{"compound": "1L-GeS/Zn(0001)", "method": "ML-r2SCAN+rVV10 with HSE06 band edges", "remark": "this method failed a lab check", "barrier height ΦBn [eV]": 0.91}
{"compound": "Na5Ac3Sc2O10", "space_group": "I41/amd", "method": "ML-r2SCAN+rVV10", "E_form [eV/atom]": -2.94}
{"compound": "monoclinic Ba3Ca2HgTe6", "space_group": "C2/m, #12", "method": "ML-r2SCAN and r2SCAN+rVV10", "high-frequency relative permittivity": 6.90}
{"compound": "tetragonal F3K3O3TaTl", "space_group": "I4mm, #107", "method": "ML-r2SCAN and r2SCAN+rVV10", "εs": 15.9}